Ti3AlC (No. 63) was studied in ML-r2SCAN, quasi-harmonic to first order, where its average linear CTE at 300 K (r2SCAN) equals 6.9 ppm/K.
Gd2N (No. 60) was studied in ML-r2SCAN meta-GGA, where its mean linear CTE at 300 K equals 8.6 ppm/K.
LaThCo2P2 (No. 5) was studied in ML-r2SCAN, quasi-harmonic to first order, where its average linear CTE at 300 K (r2SCAN) equals 9.3 ppm/K.
Within ML-r2SCAN meta-GGA, N6IrO12 (R-3) is found to have a mean linear CTE at 300 K of 23.0 ppm/K.
Within ML-r2SCAN, quasi-harmonic to first order, Ac3MgZn4 (No. 38) is found to have an average linear CTE at 300 K (r2SCAN) of 16.2 ppm/K.
Y2Ga2Ta3 (No. 12) was studied in ML-r2SCAN, quasi-harmonic to first order, where its average linear CTE at 300 K (r2SCAN) equals 8.2 ppm/K.
MgSe (No. 225) was studied in ML-r2SCAN, quasi-harmonic to first order, where its average linear CTE at 300 K (r2SCAN) equals 17.2 ppm/K.
Within ML-r2SCAN, quasi-harmonic to first order, La5Al2Sb (No. 140) is found to have an average linear CTE at 300 K (r2SCAN) of 12.8 ppm/K.
Within ML-r2SCAN, quasi-harmonic to first order, SrYAlTiO6 (No. 7) is found to have an average linear CTE at 300 K (r2SCAN) of 8.8 ppm/K.
Within ML-r2SCAN meta-GGA, NdNiBN (No. 129) is found to have a mean linear CTE at 300 K of 9.0 ppm/K.
Within ML-r2SCAN meta-GGA, Mo5N6 (P63/mcm) is found to have a mean linear CTE at 300 K of 5.1 ppm/K.
Zr3Ti2Si3 (No. 44) was studied in ML-r2SCAN meta-GGA, where its mean linear CTE at 300 K equals 7.3 ppm/K.
Ti2B3 (No. 63) was studied in ML-r2SCAN meta-GGA, where its mean linear CTE at 300 K equals 5.5 ppm/K.
Ga2S3 (No. 167) was studied in ML-r2SCAN, quasi-harmonic to first order, where its average linear CTE at 300 K (r2SCAN) equals 12.2 ppm/K.
Within ML-r2SCAN+rVV10, quasi-harmonic to first order, Lu2MgSe4 (Fd-3m) is found to have an average linear CTE at 300 K (r2SCAN) of 7.1 ppm/K.
Within ML-r2SCAN meta-GGA, VLi2 (No. 180) is found to have a mean linear CTE at 300 K of 24.9 ppm/K.
Within ML-r2SCAN, quasi-harmonic to first order, CsN3 (No. 140) is found to have an average linear CTE at 300 K (r2SCAN) of 39.7 ppm/K.
La7YGa4O18 (No. 2) was studied in ML-r2SCAN meta-GGA, where its mean linear CTE at 300 K equals 8.4 ppm/K.
NiCo (No. 129) was studied in ML-r2SCAN, quasi-harmonic to first order, where its average linear CTE at 300 K (r2SCAN) equals 11.1 ppm/K.
Ca3La3Y3Sn3Ru2 (No. 12) was studied in ML-r2SCAN, quasi-harmonic to first order, where its average linear CTE at 300 K (r2SCAN) equals 11.1 ppm/K.
Within ML-r2SCAN, quasi-harmonic to first order, Sc3Au4Cu2 (Amm2) is found to have an average linear CTE at 300 K (r2SCAN) of 13.9 ppm/K.
Ba3ScIn4 (P4/mmm) was studied in ML-r2SCAN meta-GGA, where its mean linear CTE at 300 K equals 18.1 ppm/K.
Within ML-r2SCAN, quasi-harmonic to first order, Ca2Be4Ge3O12 (No. 122) is found to have an average linear CTE at 300 K (r2SCAN) of 5.7 ppm/K.
Sc2NbN3 (No. 71) was studied in ML-r2SCAN, quasi-harmonic to first order, where its average linear CTE at 300 K (r2SCAN) equals 7.4 ppm/K.
ReOs3Si4 (No. 146) was studied in ML-r2SCAN, quasi-harmonic to first order, where its average linear CTE at 300 K (r2SCAN) equals 4.3 ppm/K.
Within ML-r2SCAN, quasi-harmonic to first order, TiTa2Mo (No. 216) is found to have an average linear CTE at 300 K (r2SCAN) of 6.6 ppm/K.
Au2ZnGa2 (P-3m1) was studied in ML-r2SCAN, quasi-harmonic to first order, where its average linear CTE at 300 K (r2SCAN) equals 17.8 ppm/K.
Within ML-r2SCAN, quasi-harmonic to first order, LaScAl4Ag3Te9Pt6 (No. 99) is found to have an average linear CTE at 300 K (r2SCAN) of 10.7 ppm/K.
ZrMoO (No. 129) was studied in ML-r2SCAN, quasi-harmonic to first order, where its average linear CTE at 300 K (r2SCAN) equals 6.6 ppm/K.
Within ML-r2SCAN meta-GGA, BaPb2Ti2O7 (No. 155) is found to have a mean linear CTE at 300 K of 5.1 ppm/K.
Within ML-r2SCAN meta-GGA, AgZnGa2 (No. 15) is found to have a mean linear CTE at 300 K of 22.4 ppm/K.
Tl2AlBS4 (No. 82) was studied in ML-r2SCAN, quasi-harmonic to first order, where its average linear CTE at 300 K (r2SCAN) equals 16.7 ppm/K.